Neural-network predictions for possibly hypothetical materials:

ordered Ca0.125Sr0.875TiO3 (space group Pm-3m) / ML-hybrid DFT (HSE06) / optical index n: 2.3
CrPt12Sn3 (space group P4/mmm) / ML-DFT (r2SCAN) / reflectance at 450 nm: 59 %
RbSnI (space group P2_1/m) / ML-r²SCAN with spin–orbit coupling / Eg (r2SCAN+SOC): 0.4 eV
Sr4Bi3F17 (space group R-3) / ML-r²SCAN+rVV10 shifted to the HSE06 gap / long-wavelength index of refraction: 1.7
Ba2CoN2 (space group I4/mmm) / ML-DFT (r2SCAN) / Poisson ratio (ν): 0.31
NbB12 (space group Fm-3m) / ML-DFT (r2SCAN) / real part of the dielectric function at 633 nm: 2
Ni3PdO6 (space group R3) / ML-r²SCAN+U / F_vib(1000 K): -172 meV/atom
Na5HfAs3 (space group P2_1/c) / ML-r²SCAN+rVV10 shifted to the HSE06 gap / α_dir(589 nm): 5 per μm